Rough figures, taken from calculations and perturbed at random

We ran approximate HSE06 on an extra O atom between lattice sites immediately neighbouring F occupying one O site in α-Al2O3 (remark: the host may rearrange around F_O–O_i(+1); F_O–O_i(-1) has rearranged away from the named sites) and found that its transition level below conduction band (+1/-1) is 5.63 eV.